# Predictions of a model fitted to DFT for known or invented materials

When the Ga₀.₆₂₅Al₀.₃₇₅Sb–InSb₀.₁₂₅As₀.₈₇₅ heterointerface, coherently strained to (110)-oriented Al₀.₃₁₂₅Ga₀.₆₈₇₅Sb is calculated with ML-HSE06 + SOC (remark: this method failed a lab check), the electron barrier from the first layer into the second is -1.22 eV.
When the Mg₀.₈₇₅Hg₀.₁₂₅S–Ga₀.₃₁₂₅In₀.₆₈₇₅P heterointerface, coherently strained to (001)-oriented GaAs is calculated with ML-HSE06 + SOC (remark: this method failed a lab check), the electron barrier from the first layer into the second is -0.15 eV.
We ran ML-HSE06 + SOC on the InP–In₀.₃₁₂₅Al₀.₆₈₇₅As₀.₈₁₂₅Sb₀.₁₈₇₅ heterointerface, coherently strained to (110)-oriented InP (remark: this method failed a lab check) and found that its electron barrier from the first layer into the second is 0.50 eV.
When GaSb/InAs0.375P0.625 on InP(001) is calculated with ML-HSE06 + SOC (remark: this method failed a lab check), the electron barrier from the first layer into the second is -0.73 eV.